Zr2SiO6 (C2, #5) | ML-DFT-r2SCAN | formation enthalpy -3.41 eV per atom